Estimates from a network trained on simulations for possibly hypothetical materials

With ML-r2SCAN+U+rVV10 shifted to the HSE06 gap, we obtain for Cs2WOF5 (I4mm) a refractive index at long wavelengths of 1.593.
With ML-r2SCAN+U shifted to the HSE06 gap, we obtain for Ca2FeGa2Si3O13 (P21/m) a refractive index at long wavelengths of 1.90.
With ML-r2SCAN shifted to the HSE06 gap, we obtain for trigonal Sc₆NiSi₂S₁₄ (P3) a refractive index at long wavelengths of 2.60.
With ML-r2SCAN+rVV10 shifted to the HSE06 gap, we obtain for C8H12Sb2O4Mo2Zn (P21) a refractive index at long wavelengths of 2.09.
With ML-r2SCAN+U shifted to the HSE06 gap, we obtain for BaZnWF7 (P21/c) a refractive index at long wavelengths of 1.60.
Calculations on SrLi3Ca2Br27 (R32) with ML-r2SCAN+rVV10 shifted to the HSE06 gap yield a refractive index at long wavelengths of 2.09.
Calculations on monoclinic NiAgSi₂O₆ (C2/c) with ML-r2SCAN shifted to the HSE06 gap yield a refractive index at long wavelengths of 2.23.
With ML-r2SCAN shifted to the HSE06 gap, we obtain for tetragonal K₃La₂ScAl₆Ru₂O₁₈ (P4̄m2) a refractive index at long wavelengths of 1.89.
With ML-r2SCAN+rVV10 shifted to the HSE06 gap, we obtain for CsFe2Se3 (Cmcm) a refractive index at long wavelengths of 2.56.
With ML-r2SCAN+rVV10 shifted to the HSE06 gap, we obtain for Ba5Si2As6 (Pbam) a refractive index at long wavelengths of 3.12.
With ML-r2SCAN+rVV10 shifted to the HSE06 gap, we obtain for K4TaNb3O24 (P21/m) a refractive index at long wavelengths of 1.77.
With ML-r2SCAN shifted to the HSE06 gap, we obtain for LT-ZrMo₂O₈ a refractive index at long wavelengths of 1.93.
Calculations on trigonal BaMnPuO₆ (P3̄1c) with ML-r2SCAN shifted to the HSE06 gap yield a refractive index at long wavelengths of 2.16.
With ML-r2SCAN shifted to the HSE06 gap, we obtain for triclinic ThTi₃O₈ (P1̄) a refractive index at long wavelengths of 2.26.
With ML-r2SCAN+rVV10 shifted to the HSE06 gap, we obtain for trigonal RbCaScBr₆ (P312) a refractive index at long wavelengths of 1.73.
With ML-r2SCAN+rVV10 shifted to the HSE06 gap, we obtain for orthorhombic C₅H₄BrNO (Pna2₁) a refractive index at long wavelengths of 1.80.
With ML-r2SCAN+U shifted to the HSE06 gap, we obtain for triclinic Fe₁₁Ca₅O₂₄ (P1) a refractive index at long wavelengths of 2.40.
With ML-r2SCAN+rVV10 shifted to the HSE06 gap, we obtain for orthorhombic CsBaZnSbTe₄ (Ima2) a refractive index at long wavelengths of 2.95.
With ML-r2SCAN shifted to the HSE06 gap, we obtain for triclinic Li₄Hf₃V₁₀Ag₆Ge₂O₄₀ (P1̄) a refractive index at long wavelengths of 2.06.
Calculations on orthorhombic In₂V₂O₇ (Pnma) with ML-r2SCAN+U shifted to the HSE06 gap yield a refractive index at long wavelengths of 2.37.
With ML-r2SCAN+rVV10 shifted to the HSE06 gap, we obtain for monoclinic FTlS₅ (Cm) a refractive index at long wavelengths of 2.35.
Calculations on orthorhombic LiMnVO₄ (Pnma) with ML-r2SCAN+U shifted to the HSE06 gap yield a refractive index at long wavelengths of 2.10.
Calculations on hexagonal Ba₄Zr₃VSe₁₆ (P6₃) with ML-r2SCAN shifted to the HSE06 gap yield a refractive index at long wavelengths of 2.85.
With ML-r2SCAN+rVV10 shifted to the HSE06 gap, we obtain for Sr2GeS4 (Ama2) a refractive index at long wavelengths of 2.18.